Neural-network predictions for real and hypothetical materials (not simulated directly)

At the ML-r2SCAN, without spin-orbit coupling level, Br9 Cl3 Pa2 Tl2 [P-1, No. 2] shows an electron band mass of 32 m_0. At the ML-r2SCAN+U level, C2 K2 Mn1 O6 [R-3m, No. 166] shows an electron band mass of 1.07 m_0. According to ML-DFT-r2SCAN, Mg1 S2 [Pa-3, No. 205] has an electron band mass of 0.88 m_0. At the ML-r2SCAN+rVV10 level, C20H18Br4N8Pd2 [P-1, No. 2] shows an electron band mass of 6.4 m_0. According to ML-r2SCAN+rVV10, S5 Sb2 Si1 [I4mm, No. 107] has an electron band mass of 0.46 m_0. At the ML-r2SCAN+rVV10 level, H13 N3 O5 Si9 [P21, No. 4] shows an electron band mass of 3.4 m_0. At the ML-r2SCAN+rVV10 level, CaIBr [P21/m] shows an electron band mass of 0.84 m_0. According to ML-r2SCAN+rVV10, Ca3SbP [P21/c] has an electron band mass of 0.77 m_0. According to ML-r2SCAN+rVV10, Bi3 S6 Sm1 [P-1, No. 2] has an electron band mass of 0.62 m_0. According to ML-r2SCAN+rVV10, Ag1 Br4 I1 [C2/c, No. 15] has an electron band mass of 1.43 m_0. According to ML-r2SCAN+rVV10, Ca1 Cl5 Tl3 [P41, No. 76] has an electron band mass of 0.94 m_0. At the ML-DFT-r2SCAN level, BaSr7Al4Sb4O20 [Cc] shows an electron band mass of 1.22 m_0. According to ML-DFT-r2SCAN, Ga1 O3 Sc1 [Pbcn, No. 60] has an electron band mass of 0.55 m_0. According to ML-DFT-r2SCAN, Ca1 F6 Zn2 [P42/mnm, No. 136] has an electron band mass of 0.52 m_0. According to ML-DFT-r2SCAN, Ca1 O5 Sc2 Sr1 [I422, No. 97] has an electron band mass of 0.98 m_0. According to ML-r2SCAN+rVV10, Al1 La3 S6 [Cmc21, No. 36] has an electron band mass of 1.20 m_0. At the ML-r2SCAN+rVV10 level, C8H2Mn2O6 [R-3, No. 148] shows an electron band mass of 9.9 m_0. At the ML-DFT-r2SCAN level, Ag5 Na1 Nb2 S10 [P1, No. 1] shows an electron band mass of 2.18 m_0. According to ML-DFT-r2SCAN, NaZnFeH6 [P-1] has an electron band mass of 4.8 m_0. According to ML-r2SCAN+rVV10, Bi1 S3 [P21/m, No. 11] has an electron band mass of 0.30 m_0. According to ML-DFT-r2SCAN, La2 O4 Sr1 [Pnma, No. 62] has an electron band mass of 0.99 m_0. According to ML-r2SCAN+rVV10, Rb2 S5 Sb2 Se5 Sr4 [P21/m, No. 11] has an electron band mass of 0.68 m_0. According to ML-r2SCAN+rVV10, Cu2 Rb2 S4 Zr1 [Cc, No. 9] has an electron band mass of 0.98 m_0. At the ML-r2SCAN+rVV10 level, NpHBr6 [C2/m] shows an electron band mass of 9.6 m_0.